Surrogate-model predictions

At the ML-predicted r²SCAN+rVV10 level, Fd-3m HfMo2(111) on P4/mcc NbTe4(111) shows a work of separation of 3.2 J m-2.
According to ML-predicted r²SCAN+rVV10, a FeNi (101)/Mg3NF3 (100) junction (remark: this method failed a lab check: work of separation) has a work of separation of 1.7 J m-2.
At the ML-predicted r²SCAN+rVV10 level, Cu (001) in contact with NaF (110) (remark: this method failed a lab check: a work of adhesion's change between two substrates) shows a work of separation of 0.6 J m-2.
According to ML-predicted r²SCAN+rVV10, a TiSi2 (021) (Cmcm)/Cu3TaS4 (110) junction (remark: this method failed a lab check: work of separation) has a work of separation of 1.2 J m-2.
According to ML-predicted r²SCAN+rVV10, Pm-3m NiAl(110) on Fm-3m CoSi2(110) has a work of separation of 3.1 J m-2.
According to ML-predicted r²SCAN+rVV10, a LaTe (100)/Co2Si (100) junction has a work of separation of 2.6 J m-2.
At the ML-predicted r²SCAN+rVV10 level, a Gd3NbO7 (010)/MgSe (100) junction shows a work of separation of 0.8 J m-2.
At the ML-predicted r²SCAN+rVV10 level, a Ge (100)/MgIn2S4 (100) junction shows a work of separation of 1.1 J m-2.
According to ML-predicted r²SCAN+rVV10, a CuCl (100)/LaN (100) junction has a work of separation of 1.5 J m-2.
At the ML-predicted r²SCAN+rVV10 level, a FeNi3 (100)/ferroelectric orthorhombic HfO2 (100) junction (remark: this method failed a lab check: work of separation) shows a work of separation of 2.3 J m-2.
According to ML-predicted r²SCAN+rVV10, Fd-3m YIr2(100) on R-3m Ti5Al2C3(0001) has a work of separation of 4.6 J m-2.
According to ML-predicted r²SCAN+rVV10, a Zr (0001)/SnSe2 (0001) junction (remark: this method failed a lab check: work of separation) has a work of separation of 3.4 J m-2.
According to ML-predicted r²SCAN+rVV10, Ni(111) on WO3(−101) (monoclinic tungsten trioxide structure) (remark: this method failed a lab check: a work of adhesion's change between two substrates) has a work of separation of 1 J m-2.
At the ML-predicted r²SCAN+rVV10 level, a PrCd (100)/Si2N2O (110) junction (remark: this method failed a lab check: work of separation) shows a work of separation of 2.6 J m-2.
According to ML-predicted r²SCAN+rVV10, a Cu (100)/MnF2 (100) junction (remark: this method failed a lab check: work of separation) has a work of separation of 0.6 J m-2.
According to ML-predicted r²SCAN+rVV10, a TaGe2 (10-10)/TaSi2 (10-10) junction has a work of separation of 4 J m-2.
At the ML-predicted r²SCAN+rVV10 level, a PrCd (111)/rhombohedral Al2O3 (0001) junction (remark: this method failed a lab check: work of separation) shows a work of separation of 2 J m-2.
At the ML-predicted r²SCAN+rVV10 level, P63/mmc Ti3Al(20-21) on P-3m1 TiS2(0001) (remark: this method failed a lab check: work of separation) shows a work of separation of 2.7 J m-2.
According to ML-predicted r²SCAN+rVV10, a LaCuO3 (01-12)/AlNbO4 (20-1) junction (remark: this method failed a lab check: work of separation) has a work of separation of 1.2 J m-2.
According to ML-predicted r²SCAN+rVV10, an Al (111)/Be (10-11) junction has a work of separation of 2.1 J m-2.
At the ML-predicted r²SCAN+rVV10 level, a Ti2O (01-11)/Au2O3 (110) junction (remark: this method failed a lab check: work of separation) shows a work of separation of 6.6 J m-2.
According to ML-predicted r²SCAN+rVV10, a Bi2TeO6 (110)/TlI (010) junction has a work of separation of 0.5 J m-2.
At the ML-predicted r²SCAN+rVV10 level, Ba (110) in contact with InTaO4 (−111) (remark: this method failed a lab check: a work of adhesion's change between two substrates) shows a work of separation of 2.4 J m-2.
At the ML-predicted r²SCAN+rVV10 level, an YRh2 (111)/Ti (10-10) junction shows a work of separation of 4.6 J m-2.